Rough figures, taken from calculations and perturbed at random

With approximate HSE06, we obtain for interstitial H carrying total charge -1 in HfZrO4 (Pc) (ordered ferroelectric) a migration barrier (along [0 0 1]) of 0.28 eV.

Calculations on migration of the vanadium interstitial in In2O3 (Ia-3) (bixbyite, 3+ charge state, unpaired electrons: 2) with approximate DFT-r2SCAN yield a 3D migration barrier of 1.83 eV.

With approximate HSE06, we obtain for Si substituting for Hf with Sr at a site normally held by Hf as its nearest neighbour in HfO2 (Pca21) (remark: the host may rearrange around Si_Hf–Sr_Hf(0)) a 0/-2 charge-state transition energy above the VBM of 1.38 eV.

With approximate HSE06, we obtain for the 1NN complex of B occupying one C site with the Ga_Si substitutional defect in 4H-SiC (remark: B_C–Ga_Si(+4) can rearrange into a lower defect; B_C–Ga_Si(+4) may not be converged; at or just beyond a band edge in HSE06) a transition level below conduction band (+4/0) of 3.16 eV.

With approximate HSE06, we obtain for carbon substituting for oxygen next to indium on the gallium site in β-Ga2O3 a binding energy (positive if they attract) (between neutral defects) of -0.29 eV.

Calculations on La on Al's site next to interstitial Cu in α-Al2O3 with approximate HSE06 (remark: the host may rearrange around La_Al–Cu_i(-1)) yield a location of ε(+1/-1) above the valence band edge of 6.74 eV.

With approximate HSE06, we obtain for N replacing an O atom paired with S on the O site in alpha-quartz SiO2 a binding energy (positive if they attract) (N_O(-1) + S_O(0) → N_O–S_O(-1)) of 0.47 eV.

Calculations on In substituting for Ga paired with Li replacing a Ga atom in wurtzite GaN with approximate HSE06 yield a stabilization energy of the pair in In_Ga(0) + Li_Ga(-1) → In_Ga–Li_Ga(-1) of -0.23 eV.

Calculations on a nearest-neighbor pair of an oxygen vacancy and a vacancy on the oxygen site in monoclinic ZrO2 with approximate HSE06 yield a binding energy (Fermi level at mid-gap) of -0.48 eV.

With approximate HSE06, we obtain for P on the Si site paired with P replacing a Si atom in silicon a transition level for +1/0 relative to the VBM of 0.6 eV.

Calculations on hafnium on the silicon site paired with a vacant nitrogen site in β-Si3N4 with approximate HSE06 yield a +3/+1 level, VBM-referenced of 0.74 eV.

Calculations on Mg on C's site next to a vacancy of C in diamond (C) with approximate HSE06 yield a binding energy evaluated at the valence band's top of 7.1 eV.

With approximate HSE06, we obtain for boron at a germanium site paired with substitutional nitrogen on the germanium sublattice in alpha-Ge a binding energy (positive if they attract) (B_Ge(-1) + N_Ge(0) → B_Ge–N_Ge(-1)) of -0.65 eV.